# Output of a DFT surrogate

Within an ML model of the study of a defect (r2SCAN+rVV10, against HSE06's band edges), interstitial H in Hg2SnSe4 (space group I-4) (remark: further charges may be stable) is found to have a defect's formation energy in mid-gap, under the growth that favours it of 0.7 eV.
RhPb2/Si(111) was studied in ML-DFT (r2SCAN), where its interface energy equals 0.0 J/m².
fcc Co(100) on MgSe(100) was studied in ML-r2SCAN+rVV10 with HSE06 band edges (remark: this method failed a lab check), where its electron barrier equals 0.3 eV.
Within ML-r2SCANh, zinc beryllium nickel sulfide (Zn7Be8NiS16) (space group P1) is found to have an estimated band gap of 1.9 eV.
calcium mercury tin telluride (Ca2HgSnTe4) (space group I-42m) was studied in ML-r2SCAN+rVV10, where its mean linear thermal expansion at 300 K equals 12 ppm/K.
Within ML-r2SCAN+rVV10, a film of rhombohedral LaAlO3(11-20) on BiSe2(100) (remark: this method failed a lab check) is found to have a work of separation of 0.8 J/m².
Ibam SiS2(110) on I4/mmm Pr2O2Te(103) was studied in ML-r2SCAN+rVV10 (remark: this method failed a lab check), where its work of separation equals 0.3 J/m².
Within ML-DFT (r2SCAN), amorphous SiO2/HfO2 with a dipole layer of Mo oxide (10.9×10¹⁴ cations/cm²) (remark: a learned potential made the glass; this method failed a lab check; the HfO2 is largely crystalline) is found to have a threshold shift of -0.25 V.